# Machine-learning estimates for known or invented materials

[ML-r²SCAN+U shifted to the HSE06 gap] LiFeTa4O12 (lithium iron tantalum oxide) in P1: Δn at 589 nm = 0.06
[ML-r²SCAN] Sc3PS2 in C2/m: average interband contribution to Im(ε) in the 800–2500 nm range = 8
[ML-r²SCAN] Ca2SnGeO6 in I-42m, V_Ge^0, Ge-rich: defect formation energy without geometry optimisation = 12 eV
[ML-r²SCAN] Y6CrFe3Cu2Ni2 in P3m1: ε_2^inter(3 eV) = 12
[ML-r²SCAN] intermetallic Pd8Al2Sn in Immm: SOC-corrected formation energy = -0.6 eV/atom
[ML-HSE06] Rb5AgI4 (rubidium silver iodide) in I4/mmm: estimated smallest valence-to-conduction band separation at the same k-point = 2.2 eV
[ML-r²SCAN] AgZn(NO2)3 in R3: α_el = 13 Å³ per formula unit
[ML-r²SCAN + SOC] KBaPSe4 in P21/m: linear spin-splitting coefficient of the conduction band = 0.000 eV Å
[ML-r²SCAN+rVV10] Al2SnTe (aluminum tin telluride) in I4/m: ∂E_g/∂p = -44 meV/GPa
[ML-r²SCAN+rVV10] PtSb2Se4 in C2/m, at 300 K: anharmonic phonon linewidth as a percentage of phonon frequency (weighted by heat capacity) = 2.6
[ML-r²SCAN] RbLiSeO4 in P41212: hole effective mass in the ab plane = 10 m_0
[ML-r²SCAN] Mo3SiN5 in P-62m: total magnetic moment per atom = 0.00 μB per atom
[ML-r²SCAN] Ho4CdS2 in Cmcm: electronic DOS g(E_F) = 0.59 per eV per atom
[ML-r²SCAN] intermetallic CaCu2Ti2 in I4/mmm: imaginary part of the relative permittivity at 633 nm = 17
[ML-r²SCAN] La3Au9Sb2 (lanthanum gold antimonide) in Immm: crystal density = 13 g/cm^3
[ML-r²SCAN] MnSi26C27 in F-43m: magnetic polarization J = 0.04 T